At the ML-r2SCAN+rVV10 level, α-In2Se3 monolayer (tetrahedral In down) supported on Ni(100) shows an unrelaxed work of separation W_sep of 3.6 J m⁻².
According to ML-RPBE, a (10-11)-oriented surface of Na2Pb(BO3)2 (space group R-3) has an Ead of O using RPBE of 3.3 eV.
According to ML-r2SCAN and r2SCAN+rVV10, Bi2TeSe2 (space group R3m) has a total (electronic + ionic) dielectric constant of 61.
According to ML-r2SCAN+rVV10, orthorhombic Y3Ge4(001) grown on stannite-type Cu2CdGeTe4(001) (remark: this method failed a lab check) has an interfacial work of separation of 1.3 J m⁻².
At the ML-r2SCAN+rVV10 with HSE06 band edges level, orthorhombic Na2PtO2(001) contacted by tetragonal Sn(100), coincidence cell 2 (remark: this method failed a lab check) shows an n-type Schottky barrier of 2.1 eV.
At the ML model of a learned potential level, non-crystalline Ga13Ge48Sb39 (at.%) shows a mass density of 5.3 g cm⁻³.
At the ML-r2SCAN+rVV10 with HSE06 band edges level, PbI2 monolayer supported on Ag(100) (remark: this method failed a lab check) shows an n-type Schottky barrier of -0.2 eV.
At the ML-r2SCAN+rVV10 level, K3GaSb2 (space group Ibam) shows a conduction-band effective mass of 0.7 m₀.